Properties predicted by machine learning for real and hypothetical materials.

Calculations on the NbS2/SnSe monolayer contact with ML-r²SCAN+rVV10 with HSE06 band edges (remark: this method failed a lab check) yield a Schottky barrier to the conduction band of 1.5 eV.